These calculated values have been blurred a little, so none is exact.

For a solid solution of platinum in ruthenium at a temperature of 900 K, the ΔG_seg (bulk → GB) expected from approximate r2SCAN is -0.42 eV.
Our approximate r2SCAN estimate of the ΔG_seg (bulk → GB) for a solid solution of magnesium in iridium at a temperature of 850 K is -0.2 eV.
Note that the approximate r2SCAN ΔG_seg (bulk → GB) for a solid solution of antimony in silver at a temperature of 600 K is about -0.03 eV.
Result for a solid solution of phosphorus in platinum at a temperature of 800 K, approximate r2SCAN level, ΔG_seg (bulk → GB): -1.31 eV.
For a solid solution of chromium in gold at a temperature of 800 K, approximate r2SCAN gives the ΔG_seg (bulk → GB) as about -0.02 eV.
For a solid solution of molybdenum in nickel at a temperature of 400 K, we find the approximate r2SCAN ΔG_seg (bulk → GB) to be about -0.13 eV.
